Pd4TiZr2Sb4 (space group I-42m), at 300 K | ML-DFT-r2SCAN | isotopically pure lattice thermal conductivity 8.2 W/(m K)
HgCu2SiTe3S (space group Cm), at 300 K | ML-r2SCAN+rVV10 | isotopically pure lattice thermal conductivity 1.30 W/(m K)
RbBaAsS4 (space group P21/m), at 300 K | ML-r2SCAN+rVV10 | isotopically pure lattice thermal conductivity 0.52 W/(m K)
LaPSe4 (space group P21/m), at 300 K | ML-r2SCAN+rVV10 | isotopically pure lattice thermal conductivity 0.99 W/(m K)